# Surrogate-model predictions for possibly hypothetical materials (not first-principles results)

| crystal | symmetry | case | theory | result |
|---|---|---|---|---|
| Fr$_{2}$MnS$_{2}$ | Ibam, No. 72 | - | ML-r2SCAN+rVV10 | electron band mass 0.32 m_0 |
| Ce$_{2}$Fe$_{2}$S$_{5}$ (130) surface | Cmc2$_{1}$, No. 36 | from the bulk band edges | ML-DFT-HSE06 | IP 5.11 eV |